# ML estimates for real and hypothetical materials (not simulated directly)

Q: What does ML-GW (G₀W₀@r2SCAN) give for AlGaLi$_2$O$_4$ in R$\bar{3}$m?
A: The estimated energy gap is 7.99 eV.